Properties predicted by machine learning for real and hypothetical materials (not simulated directly).

* TaTi<sub>8</sub>GaB<sub>9</sub>N (Immm): ML-r2SCAN ε′(633 nm) 5.0
* KRbNi4Br10 (P1): ML-r2SCAN+rVV10 predicted derivative of the band gap with respect to ln V 0.93 eV
* Na<sub>7</sub>FeW<sub>3</sub>F<sub>21</sub> (Cmmm): ML-r2SCAN+U and HSE06 reflectance in the transparent region below the gap 0.0323
* F6MnNiSn (C2221): ML-r2SCAN+U and HSE06 square of the maximum thickness-mode electromechanical coupling factor 0.23 %